A fitted model's guesses for possibly hypothetical materials (not first-principles results).

Task: estimate the ML-r2SCAN+rVV10 result for strontium rhodium selenide (Sr₄RhSe) (C2/m).
Answer: ρ0 × λ 49.8 ×10⁻¹⁶ Ω m²

Q: What does ML-DFT-r2SCAN give for uranium nickel silicide (U₃Ni₄Si₄) (Immm)?
A: The ρ0 × λ is 26.2 ×10⁻¹⁶ Ω m².

Q: What does ML-DFT-r2SCAN give for intermetallic Ta₃Mn₂ (I4/mmm)?
A: The ρ0 × λ is 14.9 ×10⁻¹⁶ Ω m².

Task: estimate the ML-DFT-r2SCAN result for intermetallic ErAu (P1).
Answer: ρ0 × λ 19.6 ×10⁻¹⁶ Ω m²

Q: What does ML-DFT-r2SCAN give for TaMo15 (Pm-3m)?
A: The ρ0 × λ is 7.6 ×10⁻¹⁶ Ω m².

Task: estimate the ML-DFT-r2SCAN result for tantalum aluminum carbide (Ta₃AlC) (Cmcm).
Answer: ρ0 × λ 19.6 ×10⁻¹⁶ Ω m²

Task: estimate the ML-DFT-r2SCAN result for intermetallic HfVSn₄ (R3m).
Answer: ρ0 × λ 27.4 ×10⁻¹⁶ Ω m²

Q: What does ML-DFT-r2SCAN give for VCo4Al5 (P4/mmm)?
A: The ρ0 × λ is 25.6 ×10⁻¹⁶ Ω m².

Task: estimate the ML-r2SCAN+rVV10 result for intermetallic Y₂MnCo (R3m).
Answer: ρ0 × λ 32.7 ×10⁻¹⁶ Ω m²

Task: estimate the ML-DFT-r2SCAN result for intermetallic PdCuCo₆ (R3̄m).
Answer: ρ0 × λ 8.1 ×10⁻¹⁶ Ω m²

Q: What does ML-DFT-r2SCAN give for iron cobalt silicide (Fe₃Co₃Si₂) (Pmmm)?
A: The ρ0 × λ is 17.3 ×10⁻¹⁶ Ω m².

Q: What does ML-DFT-r2SCAN give for intermetallic Ca₃NiSn₄Ir₆ (I4/mmm)?
A: The ρ0 × λ is 26.6 ×10⁻¹⁶ Ω m².

Q: What does ML-DFT-r2SCAN give for Sc4Ni3Ga16 (P4/mmm)?
A: The ρ0 × λ is 23.8 ×10⁻¹⁶ Ω m².

Task: estimate the ML-DFT-r2SCAN result for intermetallic Ba₃CaIn₈Ag₂₀ (P4₂/mcm).
Answer: ρ0 × λ 18.9 ×10⁻¹⁶ Ω m²

Q: What does ML-DFT-r2SCAN give for Sc3Ag12In (P4/mmm)?
A: The ρ0 × λ is 15.7 ×10⁻¹⁶ Ω m².

Q: What does ML-DFT-r2SCAN give for intermetallic CaLa₆In₅ (Immm)?
A: The ρ0 × λ is 36.9 ×10⁻¹⁶ Ω m².

Task: estimate the ML-DFT-r2SCAN result for intermetallic Nd₃Pd₄Sn₄ (Immm).
Answer: ρ0 × λ 19.5 ×10⁻¹⁶ Ω m²

Task: estimate the ML-DFT-r2SCAN result for Ca₂In₈Ga₂Cu₆Ag₂₅ (Pmm2).
Answer: ρ0 × λ 15.8 ×10⁻¹⁶ Ω m²

Q: What does ML-DFT-r2SCAN give for intermetallic Au₂FeAl₂ (P6₃/mmc)?
A: The ρ0 × λ is 19.6 ×10⁻¹⁶ Ω m².

Task: estimate the ML-DFT-r2SCAN result for PmHoMg₃NiPd (P4mm).
Answer: ρ0 × λ 14.7 ×10⁻¹⁶ Ω m²

Task: estimate the ML-DFT-r2SCAN result for intermetallic NiMn₅Al₄ (P4/mmm).
Answer: ρ0 × λ 15.2 ×10⁻¹⁶ Ω m²

Task: estimate the ML-DFT-r2SCAN result for intermetallic MgFeYIr (F4̄3m).
Answer: ρ0 × λ 19.7 ×10⁻¹⁶ Ω m²

Q: What does ML-DFT-r2SCAN give for intermetallic Pt₆Al₅In (Immm)?
A: The ρ0 × λ is 12.2 ×10⁻¹⁶ Ω m².

Q: What does ML-DFT-r2SCAN give for scandium iridium telluride (ScIr₃Te₂) (P3̄m1)?
A: The ρ0 × λ is 19.1 ×10⁻¹⁶ Ω m².